Estimated by a model fitted to DFT

surrogate r2SCAN+rVV10 predicts that a CuS2(110) [Pa-3]/Nb3B4(001) [Immm] stack has a work of separation of 3.76 J/m².
surrogate r2SCAN+rVV10 predicts that Pnma NaMgF3(001) on Pbam Bi2Al4O9(010) has a work of separation of 0.42 J/m².
surrogate r2SCAN+rVV10 gives a ScPd3(100) [Pm-3m]/Ba3P2O8(0001) [R-3m] stack (remark: this method failed a lab check: work of separation) a work of separation of 0.58 J/m².
surrogate r2SCAN+rVV10 gives a Cr5B3(001) [I4/mcm]/LaRu2(100) [Fd-3m] stack a work of separation of 4.66 J/m².
surrogate r2SCAN+rVV10 predicts that Pm-3m SmRh(110) on Pm-3m Sc3InN(110) has a work of separation of 2.55 J/m².
surrogate r2SCAN+rVV10 gives a Fe2B(101) [I4/mcm]/Ba2ZnN2(101) [I4/mmm] stack (remark: this method failed a lab check: work of separation) a work of separation of 0.38 J/m².
surrogate r2SCAN+rVV10 gives a film of Ti(0001) on C49-type TiSi2(111) (remark: this method has passed no lab check, and failed one on pairs that react) a work of separation of 4.35 J/m².
surrogate r2SCAN+rVV10 gives a ZrGe(010) [Pnma]/Cu(111) [Fm-3m] stack a work of separation of 2.82 J/m².
surrogate r2SCAN+rVV10 predicts that a Bi3Se4(0001) [R-3m]/MoO2(010) [P21/c] stack has a work of separation of 0.32 J/m².
surrogate r2SCAN+rVV10 gives P63/mcm Sc5Si3(10-10) on P21/c Ba2Bi2O5(100) (remark: this method failed a lab check: work of separation) a work of separation of 2.31 J/m².
surrogate r2SCAN+rVV10 gives a LaRu2(110) [Fd-3m]/Y2MoO6(010) [C2/c] stack (remark: this method failed a lab check: work of separation) a work of separation of 2.16 J/m².
surrogate r2SCAN+rVV10 gives a film of Ni(001) on HfSi2(111) (remark: this method has passed no lab check, and failed one on pairs that react) a work of separation of 4.72 J/m².
surrogate r2SCAN+rVV10 gives a MoP(10-10) [P-6m2]/Zr2Se(010) [Pnnm] stack a work of separation of 3.1 J/m².
surrogate r2SCAN+rVV10 gives a Ni2In3(10-10) [P-3m1]/LuIr2(111) [Fd-3m] stack a work of separation of 3.46 J/m².
surrogate r2SCAN+rVV10 predicts that TiN(001) on AlN(10−10) (wurtzite structure) (remark: this method failed its lab check) has a work of separation of 1.62 J/m².
surrogate r2SCAN+rVV10 predicts that a BaNbO3(111) [Pm-3m]/LaB6(111) [Pm-3m] stack has a work of separation of 2.66 J/m².
surrogate r2SCAN+rVV10 predicts that a film of Cr(110) on NbSi2(0001) (remark: this method has passed no lab check, and failed one on pairs that react) has a work of separation of 4.41 J/m².
surrogate r2SCAN+rVV10 gives a Sr(0001) [P63/mmc]/Al(100) [Fm-3m] stack a work of separation of 1.55 J/m².
surrogate r2SCAN+rVV10 gives a Pt2Si(101) [I4/mmm]/Ni3Ge(110) [Pm-3m] stack a work of separation of 4.08 J/m².
surrogate r2SCAN+rVV10 predicts that a TaO2(100) [P42/mnm]/Pd3Sn(110) [Pm-3m] stack has a work of separation of 1.49 J/m².
surrogate r2SCAN+rVV10 predicts that a ZnSnSb2(110) [I-42d]/KBr(110) [Fm-3m] stack has a work of separation of 0.45 J/m².
surrogate r2SCAN+rVV10 predicts that a NbN(100) [Fm-3m]/Cu2GeTe3(121) [Imm2] stack has a work of separation of 1.17 J/m².
surrogate r2SCAN+rVV10 predicts that a film of AgMg(110) on Mo2C(111) (remark: this method has passed no lab check, and failed one on pairs that react) has a work of separation of 2.42 J/m².
surrogate r2SCAN+rVV10 predicts that a Sc5Ge3(10-10) [P63/mcm]/ErAuSn(110) [F-43m] stack (remark: this method failed a lab check: work of separation) has a work of separation of 2.51 J/m².